Hf<sub>2</sub>Mo<sub>2</sub>C<sub>3</sub> (No. 12), (50-1) face; ML-r2SCAN; vacuum work function: 3.8 eV
Y2Ni4GaGe3 (P4mm), (110) surface; ML-r2SCAN; vacuum work function: 4.0 eV
Yb<sub>5</sub>Sn<sub>3</sub> (No. 193), (10-12) face; ML-r2SCAN; vacuum work function: 3.5 eV
La<sub>3</sub>Mg<sub>2</sub>Co<sub>3</sub>Pd<sub>8</sub>Pt<sub>2</sub> (No. 186), (11-20) face; ML-r2SCAN; vacuum work function: 3.7 eV
Pd13Al2 (P-1), (-211) surface; ML-r2SCAN; vacuum work function: 5.0 eV
LiPtPb (No. 164), (01-12) face; ML-r2SCAN; vacuum work function: 3.8 eV
YAg<sub>2</sub> (No. 74), (101) face; ML-r2SCAN; vacuum work function: 3.6 eV
GeNbO (No. 113), (101) face; ML-r2SCAN; vacuum work function: 4.4 eV
ordered NiGa<sub>0.2</sub>Al<sub>0.8</sub> (No. 123), (201) face; ML-PBEsol; vacuum work function: 4.7 eV
SrFe2Ge2 (I4/mmm), (105) surface; ML-r2SCAN; vacuum work function: 3.3 eV
Y3Hf3N5 (C2/m), (101) surface; ML-r2SCAN; vacuum work function: 2.4 eV
Os2Ru (P-6m2), (21-30) surface; ML-r2SCAN; vacuum work function: 4.8 eV
Ag<sub>2</sub>ZnAl<sub>3</sub> (No. 194), (0001) face; ML-r2SCAN; vacuum work function: 4.3 eV
MgIr<sub>2</sub> (No. 227), (111) face; ML-r2SCAN; vacuum work function: 3.7 eV
Sc2FeCa (Fm-3m), (110) surface; ML-r2SCAN; vacuum work function: 3.0 eV
Zr<sub>2</sub>Ti<sub>3</sub>In<sub>2</sub>Ga (No. 81), (100) face; ML-PBEsol; vacuum work function: 4.0 eV
Sc<sub>2</sub>FeC<sub>2</sub> (No. 62), (010) face; ML-r2SCAN; vacuum work function: 3.6 eV
Hf<sub>2</sub>ReAl<sub>2</sub> (No. 127), (211) face; ML-r2SCAN; vacuum work function: 4.2 eV
Hf<sub>2</sub>NiAs (No. 11), (001) face; ML-r2SCAN; vacuum work function: 3.2 eV
Ba<sub>2</sub>Y<sub>2</sub>Zr<sub>24</sub>N<sub>35</sub> (No. 140), (110) face; ML-r2SCAN; vacuum work function: 3.2 eV
ScMoO<sub>2</sub> (No. 13), (100) face; ML-r2SCAN; vacuum work function: 3.0 eV
LaHg2Te3 (Cmcm), (001) surface; ML-r2SCAN; vacuum work function: 4.9 eV
MgRhZn (No. 74), (011) face; ML-r2SCAN; vacuum work function: 3.5 eV
CoTa<sub>5</sub>Ru<sub>6</sub> (No. 71), (101) face; ML-r2SCAN; vacuum work function: 4.2 eV
CuInHfTe<sub>3</sub> (No. 62), (101) face; ML-r2SCAN+rVV10; vacuum work function: 4.4 eV
LaMgAl<sub>3</sub> (No. 119), (110) face; ML-r2SCAN; vacuum work function: 3.8 eV
Cu<sub>3</sub>Mn<sub>3</sub>O<sub>8</sub> (No. 12), (13-1) face; ML-r2SCAN; vacuum work function: 5.4 eV
Ba<sub>3</sub>TiTe<sub>2</sub> (No. 12), (31-1) face; ML-r2SCAN+rVV10; vacuum work function: 2.4 eV
Y<sub>4</sub>Rh<sub>3</sub>Pt<sub>9</sub> (No. 166), (21-31) face; ML-r2SCAN; vacuum work function: 4.1 eV
BaPt<sub>4</sub>In<sub>6</sub> (No. 187), (11-20) face; ML-r2SCAN; vacuum work function: 4.0 eV
Ti3MoN5 (C2/m), (201) surface; ML-r2SCAN; vacuum work function: 3.8 eV
CaAg<sub>3</sub>Zn<sub>2</sub> (No. 191), (10-10) face; ML-r2SCAN+rVV10; vacuum work function: 3.5 eV